ML-HSE06+SOC gives the AlGaN (Al content 6.25%)/In<sub>0.1875</sub>Al<sub>0.125</sub>Ga<sub>0.6875</sub>N heterojunction, strained to Al<sub>0.54</sub>Ga<sub>0.46</sub>N (10−10) (remark: this method failed a lab check) a valence band discontinuity ΔE<sub>v</sub> (positive if higher in Al<sub>0.0625</sub>Ga<sub>0.9375</sub>N) of -0.20 eV.